# Surrogate-model predictions (not first-principles results)

When Ca3 Cu2 O24 Sb6 Zr2 (space group No. 216) is calculated with ML-r²SCAN (remark: without LO-TO splitting), the highest zone-center phonon frequency is 826 cm⁻¹.

We ran ML-r2SCANh on Lu1 Pa1 Se4 (space group No. 166) (remark: without LO-TO splitting) and found that its highest zone-center phonon frequency is 190 cm⁻¹.

We ran ML-r²SCAN on B12 C3 K2 N9 Rb1 (space group No. 141) (remark: without LO-TO splitting) and found that its highest zone-center phonon frequency is 1502 cm⁻¹.

When Be1 F28 In1 Sn10 Tl1 (space group No. 2) is calculated with ML-r²SCAN (remark: without LO-TO splitting), the highest zone-center phonon frequency is 688 cm⁻¹.

When Mn3 O6 W1 (space group No. 146) is calculated with ML-r2SCAN+U (remark: without LO-TO splitting), the highest zone-center phonon frequency is 774 cm⁻¹.

We ran ML-r2SCAN+rVV10 on H8C18SeSF2 (space group Pmc21) (remark: without LO-TO splitting) and found that its highest zone-center phonon frequency is 2913 cm⁻¹.

We ran ML-r2SCAN+rVV10 on Hg1 S4 Si1 Tl2 (space group No. 121) (remark: without LO-TO splitting) and found that its highest zone-center phonon frequency is 506 cm⁻¹.

We ran ML-r²SCAN on Mg2 N4 Sc1 Ta1 (space group No. 31) (remark: without LO-TO splitting) and found that its highest zone-center phonon frequency is 815 cm⁻¹.

We ran ML-r²SCAN on Al2 As4 Sr3 (space group No. 15) (remark: without LO-TO splitting) and found that its highest zone-center phonon frequency is 349 cm⁻¹.

When Ba2CaLa8Mg3Ga4O24 (space group Imm2) is calculated with ML-r2SCANh (remark: without LO-TO splitting), the highest zone-center phonon frequency is 730 cm⁻¹.

When Ba1 Be2 F2 Ga2 O6 Zn1 (space group No. 147) is calculated with ML-r²SCAN (remark: without LO-TO splitting), the highest zone-center phonon frequency is 917 cm⁻¹.

When TiPd3 (space group P63/mmc) is calculated with ML-r²SCAN (remark: without LO-TO splitting), the highest zone-center phonon frequency is 231 cm⁻¹.